## (0001)-oriented HgSnRb surface (P6₃mc)
ML-r²SCAN results
γ_surf: 0.3 J/m²

## non-crystalline S₇₀Sb₁₂Zn₁₈
ML-r²SCAN results
remark: a learned potential made the glass
static relative permittivity εr: 11

## LiNb3O8 (P21/c), neutral Nb vacancy, Nb-rich
ML-r²SCAN results
defect formation energy: 13.6 eV

## InNi₂Ge (P2₁/m)
ML-HSE06 results
estimated energy gap: 0.0 eV

## Cu₂CdGeSe₄(001) with a MoSe₂(0001) overlayer, coincidence cell 2
ML-r2SCAN+rVV10 with HSE06 band edges results
valence-band offset (film minus the substrate): -0.4 eV

## Ru₄Ge₃Si (R3), vacant Ge site
ML-DD-RSH-CAM results
remark: further charges may be stable
ε(+1/0) − Ev: 0.0 eV

## (103)-oriented Mo₅Nb₆Ge surface (Immm)
an ML model of the study of adsorption in HSE06+D4 (starting from r2SCAN+rVV10's structures) results
energy of adsorption of sulfur from D4-corrected HSE06: -3.5 eV

## Ca(001) on top of TiO2-terminated BaTiO₃(001) (cubic perovskite structure)
ML-r2SCAN+rVV10 results
remark: this method failed a lab check
W_sep: 2.5 J/m²

## non-crystalline Ge₃₇S₃₆Si₂₇
ML-r2SCAN with HSE06's shift results
remark: a learned potential made the glass; this method failed a lab check
estimated Eg (Tauc): 1.1 eV

## PbZrO₃–La₀.₅Bi₀.₅Sc₀.₅In₀.₅O₃ heterointerface, strained to LaInO₃ (001)
an ML model of a dielectric-dependent hybrid + spin-orbit coupling results
remark: this method failed a lab check
valence-band offset (first layer minus the second layer): 0.2 eV

## sodium permanganate (Immm)
ML-r2SCAN+U results
E_form: -1.4 eV/atom

## SnHfS₃ (Pnma)
ML-r2SCAN+rVV10 results
remark: without LO-TO splitting
highest-frequency Γ mode without LO–TO splitting: 347 cm^-1